A fitted model's guesses for materials that may not exist (not calculations)

Ba3Bi6Ge4O24Si2 (space group #8), native O interstitial
functional: ML-r2SCAN with HSE06 band edges
remark: further charges may be stable
(-/0) defect level above the top of the valence band: 1.81 eV

STe2Y2 (space group #166), Nb at the Te position
functional: ML-HSE
remark: further charges may be stable
(-/0) defect level above the top of the valence band: 1.03 eV

germanium selenide (space group #62), Ga at the Ge position
functional: ML-HSE
remark: further charges may be stable
(-/0) defect level above the top of the valence band: 0.50 eV

CaBi2HfO6 (space group R3), Cr on Hf's site
functional: ML-r2SCAN with HSE06 band edges
remark: further charges may be stable
(-/0) defect level above the top of the valence band: 1.70 eV